Estimated by a model fitted to DFT

## wurtzite AlN in P63mc, phosphorus at an aluminum site beside hafnium replacing an aluminum atom
ML-HSE06 results
remark: shallow levels aren't counted
transition level above valence band (+1/-1): 4.4 eV

## α-quartz SiO2 in No. 154, vacant Si site next to vanadium at an interstitial site
ML-DFT-HSE06 results
remark: shallow levels aren't counted
donor level (+1/0) above Ev: 3.95 eV

## rock-salt MgO, Ge on Mg's site next to Sc on Mg's site
ML-estimated HSE06 results
remark: shallow levels aren't counted
(+3/+1) level measured from the valence band maximum: 3.79 eV

## bulk 2H-WS2, Re on W's site next to interstitial Na
estimated HSE06 results
remark: shallow levels aren't counted
thermodynamic +1/0 level above the valence band: 0.95 eV

## zinc-blende InP, F_i-O_i pair
ML-predicted HSE06 results
remark: shallow levels aren't counted
location of ε(+1/-1) above the valence band edge: 0.36 eV

## wurtzite GaN in P63mc, complex of a Sc_Ga substitution and a Ni interstitial
estimated HSE06 results
remark: shallow levels aren't counted
energy of the +2/+1 transition above the valence band top: 0.84 eV

## m-ZrO2, La_Zr substitutional defect immediately neighbouring one Li atom in an interstitial position
surrogate HSE06 results
remark: shallow levels aren't counted
thermodynamic charge transition level (+1/0) from the valence band: 0.6 eV

## α-Al2O3 in R-3c, substitutional Ag on the Al site and Ga occupying one Al site side by side
ML-estimated HSE06 results
remark: shallow levels aren't counted
+2/+1 level, VBM-referenced: 0.09 eV

## wurtzite ZnO, Mo occupying one Zn site with the Co_i defect as its nearest neighbour
ML-HSE06 results
remark: shallow levels aren't counted
+2/+1 ionization level above the VBM: 2.08 eV

## bulk hexagonal BN, one K atom in place of a host B atom with a vacancy left by a missing N atom as its nearest neighbour
estimated HSE06 results
remark: shallow levels aren't counted
+2/+1 ionization level above the VBM: 0.11 eV

## alpha-Ge, P substituting for Ge next to Ru in place of one Ge atom
estimated HSE06 results
remark: shallow levels aren't counted
(+1/0) level measured from the valence band maximum: 0.66 eV

## rhombohedral perovskite LaAlO3, extra, interstitial N atom beside Ca at an Al site
estimated HSE06 results
remark: shallow levels aren't counted
transition level above valence band (-1/-2): 2.89 eV

## β-Si3N4, Ge on the Si sublattice next to Nb occupying one Si site
surrogate HSE06 results
remark: shallow levels aren't counted
ε(+1/0) referenced to the valence band edge: 3.13 eV

## HfO2 in Pca21, nearest-neighbor pair of an extra, interstitial oxygen atom and tellurium substituting for oxygen
estimated HSE06 results
remark: shallow levels aren't counted
+6/+4 level, VBM-referenced: 0.42 eV

## argutite (GeO2), first-neighbour pair formed by S occupying one O site and the In_Ge substitutional defect
ML-HSE06 results
remark: shallow levels aren't counted
+1/0 charge-state transition energy above the VBM: 1.26 eV

## HfZrO4 in Pc, iron substituting for zirconium paired with gallium in place of one hafnium atom, an ordered alloy
estimated HSE06 results
remark: shallow levels aren't counted
+2/+1 thermodynamic level (from VBM): 0.41 eV